GeMg₂N₄Zr (P2/m) | ML-r²SCAN | hydrostatic bulk modulus: 189 GPa
AsB₂Hf₄Se (P-6m2) | ML-r²SCAN | elastic constant (C11): 279 GPa
tetragonal PdS(101)/orthorhombic Ca₂Sn(001) stack | ML-r2SCAN+rVV10 with HSE06 band edges | conduction offset (film less substrate): -0.6 eV
BrK₅O₁₆Pr₄Si₄ (I-4) | ML-r²SCAN | vibrational free energy (600 K): -59 meV/atom